- platinum gallium tantalum oxide (PtGaTaO<sub>6</sub>) (P4<sub>2</sub>nm, #102): ML-r2SCAN elastic constant (C12) 221 GPa
- HfZr<sub>2</sub>Rh<sub>3</sub> intermetallic (Immm, #71): ML-r2SCAN elastic constant (C12) 140 GPa
- strontium platinum palladium germanide (Sr<sub>2</sub>PtPd<sub>3</sub>Ge<sub>4</sub>) (P-4m2, #115): ML-r2SCAN elastic constant (C12) 51 GPa
- Ba<sub>2</sub>SrTi<sub>3</sub>Cu<sub>6</sub>Rh<sub>6</sub> (C2/m, #12): ML-r2SCAN elastic constant (C12) 65 GPa
- ordered Mg<sub>0.5</sub>Cd<sub>0.5</sub>Te (Cm, #8): ML-r2SCAN elastic constant (C12) 25 GPa
- BaCu<sub>4</sub>TiO(PO<sub>4</sub>)<sub>4</sub> (P4/nmm, #129): ML-r2SCAN+U elastic constant (C12) 59 GPa
- Fe3CrAl2C2 (P3m1): ML-r2SCAN elastic constant (C12) 92 GPa
- C<sub>8</sub>H<sub>6</sub>P<sub>2</sub>Te<sub>4</sub> (C222<sub>1</sub>, #20): ML-r2SCAN+rVV10 elastic constant (C12) 8 GPa
- CoOsAl (P4/nmm): ML-r2SCAN elastic constant (C12) 150 GPa
- TiCr<sub>6</sub>Ga<sub>2</sub>PdSe<sub>16</sub> (Pnma, #62): ML-r2SCAN elastic constant (C12) 37 GPa
- silver titanium arsenide (AgTiAs) (Fd-3m, #227): ML-r2SCAN elastic constant (C12) 79 GPa
- Mn<sub>3</sub>Cr<sub>2</sub>Zn(PO<sub>4</sub>)<sub>6</sub> (P1, #1): ML-r2SCAN+U elastic constant (C12) 114 GPa
- H<sub>2</sub>CaYCo<sub>8</sub>O<sub>14</sub> (P1, #1): ML-r2SCAN+U elastic constant (C12) 119 GPa
- Be<sub>4</sub>O<sub>3</sub>S (P-4m2, #115): ML-r2SCAN elastic constant (C12) 73 GPa
- Nb<sub>3</sub>OBr<sub>7</sub> (P3m1, #156): ML-r2SCAN+rVV10 and r2SCAN elastic constant (C12) 23 GPa
- Sc<sub>3</sub>AsTe<sub>2</sub> (C2/c, #15): ML-r2SCAN+rVV10 elastic constant (C12) 36 GPa